Surrogate-model predictions

film of BaSe(100) on LaN(100) by surrogate r2SCAN+rVV10 -> work of separation W_sep 0.52 J/m²
NiAl(110) on B-ended ReB2(0001) by surrogate r2SCAN+rVV10 (remark: this method has passed no lab check, and failed one on pairs that react) -> work of separation W_sep 2.72 J/m²
Sr(111) on Li3PO4(010) (lithiophosphate structure) by surrogate r2SCAN+rVV10 (remark: this method failed a lab check: a work of adhesion's change between two substrates) -> work of separation W_sep 0.44 J/m²
film of Li3Sb(111) on Sr2NI(11-20) by surrogate r2SCAN+rVV10 -> work of separation W_sep 0.74 J/m²